{"compound": "Hg12Ga3Al", "space_group": "Pmmm", "method": "ML-r2SCAN", "energy of formation [eV/atom]": 0.1}
{"compound": "non-crystalline Y–Zr–O (28.1 at.% Y, 9.9 at.% Zr and 62 at.% O)", "method": "ML-r²SCAN+rVV10", "remark": "a learned potential made the glass", "Young's modulus [GPa]": 120}
{"compound": "magnesium vanadium oxide (Mg3VO4)", "space_group": "Pm-3m, No. 221", "method": "ML-r²SCAN+U", "hole mass [m_e]": 6}
{"compound": "potassium sodium technetium bromide (KNaTcBr6)", "space_group": "P4/mmm, No. 123", "method": "ML-r²SCAN+rVV10", "predicted band gap [eV]": 1.7}
{"compound": "barium lutetium oxide (BaLu2O4)", "space_group": "Pnma, No. 62", "system": "Mg dopant on a Lu site (MgLu)", "method": "ML-HSE06", "remark": "further charges may be stable", "transition level above valence band (+1/0) [eV]": 0.4}
{"compound": "GaAs0.125P0.875/In0.75Al0.25P on AlP0.6875Sb0.3125(110)", "method": "ML-HSE06 with spin–orbit coupling", "remark": "this method failed a lab check", "hole barrier from the first layer into the second [eV]": 0.2}
{"compound": "calcium zinc beryllium oxide (CaZn2BeO4)", "space_group": "I-42m, No. 121", "system": "(001) slab", "method": "ML-r2SCAN", "surface energy [J/m2]": 1.2}
{"compound": "LaAgCuGe2", "space_group": "P4/nmm", "method": "ML-r2SCAN", "bulk modulus [GPa]": 94}
{"compound": "non-crystalline Si–Mg–La–O (21.7 at.% Si, 8.6 at.% Mg, 7.1 at.% La and 62.6 at.% O)", "method": "an ML model of a learned potential", "density [g/cm³]": 3.3}
{"compound": "Tl2V2Sn2HgI10", "space_group": "I4, No. 79", "method": "ML-r²SCAN+rVV10", "predicted band gap [eV]": 1.2}
{"compound": "Sr2CeHfAs2RuO13", "space_group": "P-1, No. 2", "system": "(001) slab, from the bulk band edges", "method": "ML-HSE06", "ionization energy [eV]": 6.2}
{"compound": "intermetallic Ta2IrAu", "space_group": "P4/mmm, No. 123", "system": "(001) slab", "method": "ML-r2SCAN", "surface energy [J/m2]": 2.2}
{"compound": "Rh", "system": "Rh vacancy (Vac_Rh) diffusion, path: the easiest", "method": "ML-r²SCAN on a learned potential's paths", "migration barrier [eV]": 1.9}
{"compound": "lanthanum germanide (LaGe8)", "space_group": "P-3m1, No. 164", "system": "(20-21) slab", "method": "ML-r2SCAN", "work function [eV]": 4.3}
{"compound": "TeRhCuSn2", "space_group": "P2_1/m, No. 11", "method": "ML-r2SCAN", "predicted band gap [eV]": 0.0}
{"compound": "strontium indium rhenium oxide (SrInReO6)", "space_group": "P-31c, No. 163", "method": "ML-r2SCAN", "predicted band gap [eV]": 2.1}